Estimated by a model fitted to DFT

tetragonal W2B(211)/γ-Ni(110) junction
functional: estimated r²SCAN+rVV10
ideal work of separation: 4.77 J m⁻²

cubic GaN(110)/monoclinic SrAl4O7(001) junction
functional: estimated r²SCAN+rVV10
ideal work of separation: 1.44 J m⁻²

film of CuZn(110) on CdF2(111)
functional: estimated r²SCAN+rVV10
remark: this method failed a lab check: a work of adhesion's change between two substrates
ideal work of separation: 0.69 J m⁻²

Zr(0001) on ZnF2(110) (rutile structure)
functional: estimated r²SCAN+rVV10
remark: this method failed a lab check: a work of adhesion's change between two substrates
ideal work of separation: 1.8 J m⁻²